Estimates for ideal, clean interfaces

- cubic TiC(100) covered by hexagonal Tb(0001): surrogate r2SCAN+rVV10 work of separation 2.81 J/m^2
- hexagonal CdS(0001)B covered by hexagonal Ti₂GaC(0001): surrogate r2SCAN+rVV10 (remark: this method failed a lab check: work of separation) work of separation 3.79 J/m^2
- SiO₂(001) [P4₃2₁2] covered by cubic ZrMo₂(100): surrogate r2SCAN+rVV10 (remark: this method failed a lab check: work of separation) work of separation 3.39 J/m^2
- orthorhombic Sr₃P₄(010) covered by trigonal CaCd₂Sb₂(01-11): surrogate r2SCAN+rVV10 work of separation 0.51 J/m^2
- orthorhombic Sr₂SnS₄(010) covered by monoclinic ScNbO₄(110): surrogate r2SCAN+rVV10 work of separation 0.81 J/m^2
- TiAl-ended Ti₃AlC(111) (antiperovskite type)/Cu(111) interface: surrogate r2SCAN+rVV10 (remark: this method has passed no lab check, and failed one on pairs that react) work of separation 3.69 J/m^2
- cubic BN(110) covered by cubic BeSe(110): surrogate r2SCAN+rVV10 work of separation 1.03 J/m^2
- Fd-3m SrPd2(111) on R-3 In6WO12(0001): surrogate r2SCAN+rVV10 (remark: this method failed a lab check: work of separation) work of separation 1.38 J/m^2
- stannite Ag₂ZnSnS₄(103) covered by orthorhombic CoB(001): surrogate r2SCAN+rVV10 (remark: this method failed a lab check: work of separation) work of separation 2.38 J/m^2
- cubic TiIr₃(110) covered by tetragonal NbTe₄(110): surrogate r2SCAN+rVV10 work of separation 2.3 J/m^2
- AlN(11−20) (wurtzite type)/Sr(111) interface: surrogate r2SCAN+rVV10 (remark: this method failed its lab check) work of separation 1.39 J/m^2
- Pm-3m ThTe(110) on Pnma Ru2Si(010): surrogate r2SCAN+rVV10 work of separation 2.88 J/m^2
- Cmc21 Ag5SbS4(010) on R-3m Sr2NI(10-14): surrogate r2SCAN+rVV10 work of separation 0.66 J/m^2
- V₂C(111) (ζ-Fe2N type)/CuPd(110) interface: surrogate r2SCAN+rVV10 (remark: this method has passed no lab check, and failed one on pairs that react) work of separation 3.54 J/m^2
- Al(111) on Si-ended W5Si3(110) (W5Si3 structure): surrogate r2SCAN+rVV10 (remark: this method has passed no lab check, and failed one on pairs that react) work of separation 2.13 J/m^2
- I41md NbP(001) on Fmmm Rb2P3(111): surrogate r2SCAN+rVV10 (remark: this method failed a lab check: work of separation) work of separation 1.98 J/m^2